Estimates for ideal, clean interfaces

Q: What does ML-predicted r2SCAN+rVV10 give for 4H-CdBr2(0001) [4H polytype] with a hexagonal WN(0001) overlayer (remark: this method failed a lab check: work of separation)?
A: The work of separation is 0.41 J/m^2.

Q: What does ML-predicted r2SCAN+rVV10 give for R-3m PdCoO2(01-12) on Pm-3m YbPd(110)?
A: The work of separation is 2.52 J/m^2.

Task: estimate the ML-predicted r2SCAN+rVV10 result for the Fe(110)–SrO(001) interface (remark: this method failed a lab check: a work of adhesion's change between two substrates).
Answer: work of separation 1.15 J/m^2

Task: estimate the ML-predicted r2SCAN+rVV10 result for orthorhombic PtGe2(110) with a face-centered cubic Ag(100) overlayer.
Answer: work of separation 1.62 J/m^2

Task: estimate the ML-predicted r2SCAN+rVV10 result for α-Ta(110) with a C40 TaGe2(10-11) overlayer.
Answer: work of separation 3.93 J/m^2

Task: estimate the ML-predicted r2SCAN+rVV10 result for orthorhombic Zr3AlN(001) with a WC-type MoP(10-10) overlayer.
Answer: work of separation 3.36 J/m^2

Task: estimate the ML-predicted r2SCAN+rVV10 result for hexagonal MoC(10-10) with a tetragonal Zr2Si(101) overlayer.
Answer: work of separation 3.91 J/m^2

Q: What does ML-predicted r2SCAN+rVV10 give for I-42d AgGaS2(101) on R-3m CuCrO2(01-12)?
A: The work of separation is 1.15 J/m^2.

Task: estimate the ML-predicted r2SCAN+rVV10 result for hcp Lu(10-10) with a C15 MgCu2(111) overlayer.
Answer: work of separation 3.15 J/m^2

Task: estimate the ML-predicted r2SCAN+rVV10 result for Cmmm CdUO4(010) on P-421m AgYTe2(001).
Answer: work of separation 0.84 J/m^2

Task: estimate the ML-predicted r2SCAN+rVV10 result for SiO2(110) [I-42d] with a hexagonal AlN(10-10) overlayer.
Answer: work of separation 2.81 J/m^2

Q: What does ML-predicted r2SCAN+rVV10 give for hexagonal Ta2GaC(0001) with a monoclinic Pt3Si(11-1) overlayer?
A: The work of separation is 5.4 J/m^2.